A fitted model's guesses for real and hypothetical materials:

ML-DFT (r2SCAN) gives the (010) facet of Al$_{2}$SnSe$_{4}$ (space group Cccm) (from the bulk band edges) an ionisation energy of 5.36 eV.
ML-DFT (r2SCAN) predicts that Y$_{2}$Ag$_{3}$BiSe$_{3}$S$_{3}$ (space group C2/c) has a modulus of rigidity (G) of 22.0 GPa.
ML-r2SCAN+rVV10 predicts that P-421m BaS3(001) on Cmc21 SrBi2Ta2O9(100) (remark: this method failed a lab check) has an ideal work of separation of 0.84 J m⁻².
ML-r2SCAN with HSE06's shift gives a-Ta$_{0.65}$Pb$_{0.35}$O$_{x}$ (remark: a learned potential made the glass; this method failed a lab check) a predicted Tauc gap of 4.17 eV.
ML-DFT (r2SCAN) predicts that amorphous aluminum silicon strontium oxynitride (Al$_{0.47}$Si$_{0.38}$Sr$_{0.15}$O$_{1.406}$N$_{0.139}$) (remark: a learned potential made the glass) has a formation energy per atom of -2.91 eV per atom.
ML-r2SCAN+rVV10 gives the (001) facet of RbNaAgBi (space group P2$_{1}$/m) an ionisation energy of 2.50 eV.
ML-r2SCAN+rVV10 gives the (001) facet of Ca$_{4}$YAsSe$_{4}$ (space group Immm) a surface formation energy of 0.65 J m⁻².
ML-DFT (r2SCAN) predicts that Sr$_{2}$AgInP$_{2}$H$_{2}$ (space group P$\bar{4}$m2) has a bulk modulus B of 49.3 GPa.
ML-DFT (r2SCAN) gives tetragonal Li₈USe₆ (space group P4̄2₁m) a bulk modulus B of 34.9 GPa.
ML-DFT (r2SCAN) predicts that the (103) facet of Rh$_{4}$AlSi$_{3}$ (space group P4/mmm) has a surface formation energy of 1.30 J m⁻².
ML-DFT (r2SCAN) predicts that GaW/amorphous Al$_{2}$O$_{3}$, interfacial oxygen 4.5 nm⁻² (remark: a learned potential made the glass) has an unrelaxed work of adhesion of 1.98 J m⁻².
ML-DFT (r2SCAN) gives Cr$_{2}$GaFePb$_{2}$ (space group P$\bar{6}$2m) a Drude plasma energy ħΩ_p of 2.91 eV.
ML-DFT (r2SCAN) predicts that Fe$_{14}$O$_{16}$(SeO$_{4}$)$_{5}$ (space group C2) has a hole mass of 8.4 m₀.
ML-r2SCAN and r2SCAN+rVV10 gives KYS2 (space group P4/nmm) a static ε$_{r}$ of 10.8.
ML-r2SCAN+rVV10 with HSE06 band edges gives Pnma Ru2Si(001) on Cmce Bi2TeO6(110) (remark: this method failed a lab check) an E$_{c}$ − E$_{F}$ at the interface of 0.04 eV.
ML-r2SCAN+rVV10 predicts that amorphous Ge34Ag3Te63 (remark: a learned potential made the glass) has a formation energy per atom of 0.07 eV per atom.